Neural-network predictions (not first-principles results).

Task: estimate the ML-HSE06 result for NaZnP3O9 [R3].
Answer: predicted band gap 7.15 eV

Q: What does ML-HSE06 give for phosphorus pentoxide [Pnna]?
A: The predicted band gap is 7.22 eV.

Task: estimate the ML-HSE06 result for Mg6Zn5GeSe9S2 [P63/mcm].
Answer: predicted band gap 1.63 eV

Q: What does ML-DD-RSH-CAM with spin-orbit coupling give for Ca2MgAs2 [Cmc21]?
A: The predicted band gap is 2.07 eV.

Task: estimate the ML-HSE06 result for NaGa4I5 [F222].
Answer: predicted band gap 2.18 eV

Task: estimate the ML-HSE06 result for Cd(SeH)Cl [P63mc].
Answer: predicted band gap 2.92 eV

Task: estimate the ML-HSE06 result for ScRe2O6 [P4/mmm].
Answer: predicted band gap 0.00 eV

Task: estimate the ML-HSE06 result for Rb3InI4Br2 [C2].
Answer: predicted band gap 3.24 eV

Q: What does ML-HSE06 give for LaZrPt2As2 [P63/mmc]?
A: The predicted band gap is 0.00 eV.

Task: estimate the ML-HSE06 result for Y2ZnCrO6 [P-1].
Answer: predicted band gap 2.36 eV

Task: estimate the ML-HSE06 result for C2H8NI [P21/m].
Answer: predicted band gap 5.51 eV

Task: estimate the ML-HSE06 result for TiGaSe2 [Pnma].
Answer: predicted band gap 0.13 eV

Task: estimate the ML-HSE06 result for Ag3SiF7 [Cm].
Answer: predicted band gap 3.11 eV

Task: estimate the ML model of an optimally tuned hybrid with spin-orbit coupling result for AgBe2BS4 [Pmn21].
Answer: predicted band gap 4.37 eV

Q: What does ML-HSE06 give for B4As3S4 [P-3]?
A: The predicted band gap is 1.80 eV.

Q: What does ML-HSE06 give for Ba2RhZrO6 [Fm-3m]?
A: The predicted band gap is 0.04 eV.

Q: What does ML-HSE06 give for K3Fe2O7 [I4/mmm]?
A: The predicted band gap is 0.00 eV.

Q: What does ML-HSE06 give for C16H20NiW6N6O22 [P-1]?
A: The predicted band gap is 3.29 eV.

Q: What does ML-HSE06 give for NaTl(SO4)2 [C2/m]?
A: The predicted band gap is 3.73 eV.

Task: estimate the ML-HSE06 result for Ag8TlGa7O16 [R-3m].
Answer: predicted band gap 1.76 eV

Task: estimate the ML-HSE06 result for Cs2AgCuCl4 [Fddd].
Answer: predicted band gap 3.55 eV

Q: What does an ML model of an optimally tuned hybrid with spin-orbit coupling give for SrLiLaBiO6 [P21]?
A: The predicted band gap is 2.34 eV.

Task: estimate the ML-GW (G0W0@r²SCAN) result for Gd4V3O4Se5 [I-4m2].
Answer: predicted band gap 1.71 eV

Q: What does ML-DD-r²SCANH with spin-orbit coupling give for K2YSbSe2S2 [Cmmm]?
A: The predicted band gap is 1.47 eV.